## cubic CuBr (110)/α-Ta (100) interface
ML-r2SCAN+rVV10 results
remark: this method failed a lab check
W_sep: 2.48 J/m2

## NbIr3 contact to AlP (001)
ML-r2SCAN with HSE06 band edges results
remark: this method failed a lab check
barrier height ΦBn: 0.68 eV

## rhombohedral Sr3P14 (R3)
ML-DFT (r2SCAN) results
CBM effective mass: 1.85 m₀

## orthorhombic Ca2MgCrN4 (Pmn2_1)
ML-DFT (r2SCAN) results
hole effective mass mh*: 2.37 m₀

## rhombohedral KLaTe2 (11-20)/tetragonal CdSnP2 (110) heterointerface
ML-r2SCAN+rVV10 with HSE06 band edges results
hole barrier from the film into the substrate: -0.18 eV

## amorphous 55.6HfO2–33.3TiO2–11.1Al2O3 (mol%)
ML-DFT (r2SCAN) results
remark: a learned potential made the glass
static dielectric constant: 19.3

## trigonal Zr2OSe3 (P-3m1), Se vacancy (Va_{Se}) diffusion, ion charge: 3, path: the easiest
ML-HSE06 on a learned potential's paths results
Em: 1.48 eV

## orthorhombic SiTi2O2 (Immm), (105) slab
ML-DFT (r2SCAN) results
E_surf: 0.99 J/m2

## monoclinic KRb2GaSb3P (P2/m)
ML-r2SCAN+rVV10 results
CBM effective mass: 0.40 m₀

## amorphous SiO2/HfO2 with an oxide layer of 75% Pr and 25% Be
ML-DFT (r2SCAN) results
remark: a learned potential made the glass; this method failed a lab check; the HfO2 is largely crystalline
Vth shift: -0.487 V

## wurtzite-stannite Cu2MgSiS4, (010) slab, from the bulk band edges
ML-DFT (r2SCAN) results
E_vac − E_VBM: 5.31 eV

## triclinic ordered Hf0.5Ti0.5V2MoO10 (P1), (01-1) slab
ML-DFT (r2SCAN) results
E_vac − E_VBM: 8.29 eV

## monoclinic C8H8Cl2F2 (P2_1/c)
ML-r2SCAN+rVV10 results
estimated Eg: 4.51 eV

## orthorhombic In4Se3 (010) with a hexagonal Mg (0001) overlayer
ML-r2SCAN+rVV10 with HSE06 band edges results
remark: this method failed a lab check
barrier height ΦBn: 0.01 eV

## Ta2Os3GaAl2 (Pn-3m), (321) surface
ML-DFT (r2SCAN) results
E_surf: 2.58 J/m2

## orthorhombic neodymium metaborate (NdB3O6) (Ibam)
ML-DFT (r2SCAN) results
optical dielectric constant: 3.11

## orthorhombic BaCdGeSe4 (Ama2), (110) slab
an ML model of the study of adsorption in HSE06+D4 (starting from r2SCAN+rVV10's structures) results
sulfur adsorption energy E_ads at the HSE06-D4 level: 0.21 eV

## Co (10-10)/MoSi2N4 monolayer contact
ML-r2SCAN+rVV10 with HSE06 band edges results
remark: this method failed a lab check
barrier height ΦBn: 0.05 eV

## β-(AlxGa1−x)2O3 (x = 0.375)/β-(InxGa1−x)2O3 (x = 0.125) heterojunction, (010) orientation, at the in-plane lattice constant of β-Al2O3
an ML model of a dielectric-dependent hybrid+SOC results
remark: this method failed a lab check
electron barrier from the first layer into the second layer: -1.15 eV

## cubic AlAs (110)/wurtzite-stannite Cu2ZnSiS4 (010) heterointerface
ML-r2SCAN+rVV10 with HSE06 band edges results
hole barrier from the film into the substrate: 0.45 eV

## amorphous Ge17As12P7Se64
ML-r2SCAN+rVV10 results
remark: a learned potential made the glass
elastic modulus: 14.6 GPa

## CaRh2Te2 (Fddd), (100) surface
ML-DFT (r2SCAN) results
E_surf: 0.53 J/m2

## cubic NaFeCr4O8 (F-43m)
ML-r2SCAN+U results
hole effective mass mh*: 5.4 m₀

## monoclinic ordered ZnTe0.5S0.5 (Cm), Mn_{Zn}
ML-r2SCAN with HSE06 band edges results
remark: further charges may be stable
(-/0) thermodynamic transition level above the valence band edge: 2.15 eV